Surrogate-model predictions (not simulated directly).

Compound  Space group  Functional  Shear modulus [GPa]
ScPdAuZn  I4/mmm  ML-DFT-r2SCAN  33.8